A fitted model's guesses for possibly hypothetical materials (not simulated directly)

ML-r2SCAN with HSE06 band edges gives substitutional K on the Ba site in Ba2SrTeO6 (R-3) (in the growth that favours it most) (remark: further charges may be stable) a ΔHf (EF = E_VBM + Eg/2) of -0.69 eV.
ML-r2SCAN+rVV10 with HSE06 band edges predicts that substitutional Mg on the Cu site in BaYCuSe3 (Cmcm) (in the growth that favours it most) (remark: further charges may be stable) has a ΔHf (EF = E_VBM + Eg/2) of 0.32 eV.
ML-r2SCAN with HSE06 band edges gives substitutional S on the F site in BaNaZnAgF6 (P4/mmm) (in the growth that favours it most) (remark: further charges may be stable) a ΔHf (EF = E_VBM + Eg/2) of 3.09 eV.
ML-r2SCAN with HSE06 band edges gives H on O's site in SnTa2O6 (C2/c) (in the growth that favours it most) (remark: further charges may be stable) a ΔHf (EF = E_VBM + Eg/2) of 1.10 eV.
ML-r2SCAN with HSE06 band edges predicts that the H interstitial in wurtzstannite Cu2ZnSiSe4 (in the growth that favours it most) (remark: further charges may be stable) has a ΔHf (EF = E_VBM + Eg/2) of 1.80 eV.
ML-r2SCAN+rVV10 with HSE06 band edges predicts that the H interstitial in InSe (P6_3/mmc) (in the growth that favours it most) (remark: further charges may be stable) has a ΔHf (EF = E_VBM + Eg/2) of 1.68 eV.
an ML model of the study of a defect (r2SCAN, against HSE06's band edges) gives a native Nd interstitial in NdOBr (P4/nmm) (remark: further charges may be stable) a mid-gap defect formation energy in the most favourable chemical-potential limit of 4.07 eV.
ML-r2SCAN with HSE06 band edges predicts that Zn on Ge's site in Ba2MgGe2O7 (P-421m) (in the growth that favours it most) (remark: further charges may be stable) has a ΔHf (EF = E_VBM + Eg/2) of 2.03 eV.
ML-r2SCAN with HSE06 band edges predicts that antisite Fr on the S sublattice in FrSbS2 (C2/c) (in the growth that favours it most) (remark: further charges may be stable) has a ΔHf (EF = E_VBM + Eg/2) of 2.10 eV.
an ML model of the study of a defect (r2SCAN, against HSE06's band edges) gives the B interstitial in Y2TiO5 (Pnma) (remark: further charges may be stable) a mid-gap defect formation energy in the most favourable chemical-potential limit of -0.59 eV.
ML-r2SCAN with HSE06 band edges predicts that substitutional As on the Ge site in high-temperature BaGeO3 (in the growth that favours it most) (remark: further charges may be stable) has a ΔHf (EF = E_VBM + Eg/2) of 0.30 eV.
ML-r2SCAN with HSE06 band edges predicts that antisite Si on the S sublattice in Y3AgSiS7 (P6_3) (in the growth that favours it most) (remark: further charges may be stable) has a ΔHf (EF = E_VBM + Eg/2) of 3.35 eV.
an ML model of the study of a defect (r2SCAN, against HSE06's band edges) predicts that the H interstitial in PtS (P4_2/m) (remark: further charges may be stable) has a mid-gap defect formation energy in the most favourable chemical-potential limit of 0.67 eV.
an ML model of the study of a defect (r2SCAN, against HSE06's band edges, with one trapped carrier's self-interaction removed) predicts that Ba on Sn's site in SnO2 (P42/mnm) (remark: further charges may be stable) has a mid-gap defect formation energy in the most favourable chemical-potential limit of 6.39 eV.
an ML model of the study of a defect (r2SCAN, against HSE06's band edges) gives interstitial H in BiTaO4 (P-1) (remark: further charges may be stable) a mid-gap defect formation energy in the most favourable chemical-potential limit of 0.36 eV.
ML-r2SCAN with HSE06 band edges predicts that a Ge vacancy in MgGeSe3 (R-3) (in the growth that favours it most) (remark: further charges may be stable) has a ΔHf (EF = E_VBM + Eg/2) of 1.68 eV.
ML-r2SCAN with HSE06 band edges predicts that antisite F on the O sublattice in ScOF (P2_1/c) (in the growth that favours it most) (remark: further charges may be stable) has a ΔHf (EF = E_VBM + Eg/2) of -1.15 eV.
an ML model of the study of a defect (r2SCAN, against HSE06's band edges, with one trapped carrier's self-interaction removed) predicts that the Mg interstitial in Al2WO6 (P-31m) (remark: further charges may be stable) has a mid-gap defect formation energy in the most favourable chemical-potential limit of 0.26 eV.
ML-r2SCAN with HSE06 band edges predicts that an O vacancy in Li5ScO4 (Pbca) (in the growth that favours it most) (remark: further charges may be stable) has a ΔHf (EF = E_VBM + Eg/2) of 0.11 eV.
ML-r2SCAN with HSE06 band edges predicts that the H interstitial in ErAgSe2 (P2_12_12_1) (in the growth that favours it most) (remark: further charges may be stable) has a ΔHf (EF = E_VBM + Eg/2) of 1.81 eV.
ML-r2SCAN with HSE06 band edges predicts that a Ge vacancy in Al2GeS (I-42d) (in the growth that favours it most) (remark: further charges may be stable) has a ΔHf (EF = E_VBM + Eg/2) of 2.44 eV.
ML-r2SCAN with HSE06 band edges gives N on O's site in Na2SO4 (C2) (in the growth that favours it most) (remark: further charges may be stable) a ΔHf (EF = E_VBM + Eg/2) of 2.72 eV.
ML-r2SCAN with HSE06 band edges predicts that antisite Se on the Zn sublattice in Rb2Zn2CdSe5 (Cmc2_1) (in the growth that favours it most) (remark: further charges may be stable) has a ΔHf (EF = E_VBM + Eg/2) of 0.93 eV.
an ML model of the study of a defect (r2SCAN, against HSE06's band edges, with one trapped carrier's self-interaction removed) predicts that substitutional Cr on the Ga site in BiGaZrO5 (Amm2) (remark: further charges may be stable) has a mid-gap defect formation energy in the most favourable chemical-potential limit of 0.30 eV.
an ML model of the study of a defect (r2SCAN, against HSE06's band edges) predicts that substitutional C on the N site in pyrite-type SiN2 (remark: further charges may be stable) has a mid-gap defect formation energy in the most favourable chemical-potential limit of 0.57 eV.
an ML model of the study of a defect (r2SCAN, against HSE06's band edges) gives a native Si interstitial in Cu10Si3Ge2O20 (I4mm) (remark: further charges may be stable) a mid-gap defect formation energy in the most favourable chemical-potential limit of 5.33 eV.
ML-r2SCAN with HSE06 band edges predicts that substitutional P on the S site in ullmannite-type BiIrS (in the growth that favours it most) (remark: further charges may be stable) has a ΔHf (EF = E_VBM + Eg/2) of 0.92 eV.
ML-r2SCAN with HSE06 band edges gives substitutional P on the S site in Zn3BeS4 (I-42m) (in the growth that favours it most) (remark: further charges may be stable) a ΔHf (EF = E_VBM + Eg/2) of 0.58 eV.
ML-r2SCAN with HSE06 band edges predicts that P on S's site in Co6Hg3As4S12 (R3) (in the growth that favours it most) (remark: further charges may be stable) has a ΔHf (EF = E_VBM + Eg/2) of 0.94 eV.
ML-r2SCAN with HSE06 band edges predicts that substitutional Ca on the Al site in AlO2H (R-3m) (in the growth that favours it most) (remark: further charges may be stable) has a ΔHf (EF = E_VBM + Eg/2) of 1.79 eV.
an ML model of the study of a defect (r2SCAN+rVV10, against HSE06's band edges) gives V on Mg's site in MgHgSeS (R3m) (remark: further charges may be stable) a mid-gap defect formation energy in the most favourable chemical-potential limit of 0.89 eV.
an ML model of the study of a defect (r2SCAN, against HSE06's band edges) gives H on O's site in MgAu2HfO4 (P2/m) (remark: further charges may be stable) a mid-gap defect formation energy in the most favourable chemical-potential limit of 3.39 eV.